{"formula": "Zr(0001) on B-ended Mo2B(001)", "xc": "ML-r²SCAN+rVV10", "remark": "this method failed a lab check", "work of separation [J/m2]": 4.74}
{"formula": "Ta(110) on MoB2(01−12)", "xc": "ML-r²SCAN+rVV10", "remark": "this method failed a lab check", "work of separation [J/m2]": 4.78}
{"formula": "CuZn(110) on LaGaO3(120)", "xc": "ML-r²SCAN+rVV10", "remark": "this method failed a lab check", "work of separation [J/m2]": 1.01}
{"formula": "Al3Sc(111) on MgB2(10−11)", "xc": "ML-r²SCAN+rVV10", "remark": "this method failed a lab check", "work of separation [J/m2]": 2.33}